TlPO4 (#82) by ML-r2SCAN → average electron effective mass 0.53 m₀
C2H6SeSCl2 (#8) by ML-r²SCAN+rVV10 → average electron effective mass 1.36 m₀
Ba2DyBiO6 (#225) by ML-r2SCAN → average electron effective mass 0.47 m₀
PdF2-type MgF2 by ML-r²SCAN+U → average electron effective mass 0.51 m₀
Dy9Y3Ga4Co4O28 (#9) by ML-r2SCAN → average electron effective mass 5.1 m₀
C5H11Cl2N3 (P21) by ML-r²SCAN+rVV10 → average electron effective mass 5.0 m₀
AgGaO(SO4) (C2/c) by ML-r2SCAN → average electron effective mass 0.44 m₀
KLaGeSe4 (#4) by ML-r²SCAN+rVV10 → average electron effective mass 1.04 m₀
CaCeAs2 (R-3m) by ML-HSE06 with spin-orbit coupling where it matters, over all directions → average electron effective mass 22.6 m₀
SrNi3(As2O7)2 (P21/c) by ML-r²SCAN+U → average electron effective mass 0.43 m₀
MgMn4Hg2O10 (#36) by ML-r²SCAN+U → average electron effective mass 2.10 m₀
CsNaB2Cl8 (#166) by ML-r²SCAN+rVV10 → average electron effective mass 0.94 m₀